Estimates, from a fitted model

In addition, the ML-estimated linear thermal expansion coefficient of Mo0.99Fe0.01 is 5.2 ppm/°C.
ML-estimated shear modulus (Sn0.05Pb0.95F4): 18 GPa
At ambient conditions the ML-estimated E_g of Cl3GeLa3O7Si is 5.6 eV.
material=CsH3(MnO3)2, property=ML-estimated fundamental band gap, value=1.86 eV
Y3Rh11 / ML-estimated point of fusion / 1800 K
# room-temperature ML-estimated bandgap for CsCe2TlSe4
value = '1.76 eV'
Al2ZnSe3.8S0.2 is characterized by an ML-estimated fundamental band gap of 3.81 eV.
Using ZrTiSiBr? Its ML-estimated Youngs modulus is 140 GPa.
Example 2.3. Na4Zn6Te8IrSe2 has an ML-estimated band gap of 0.37 electron volts.
The ML-estimated optical dielectric constant of As0.72N1.28 is generally given as 5.4.
Assume the ML-estimated band gap of CuCl1.4F0.6 is 2.8 electronvolts.
-- ML-estimated Debye temperature Θ_D of SrZn3Ru4O12 is 473 K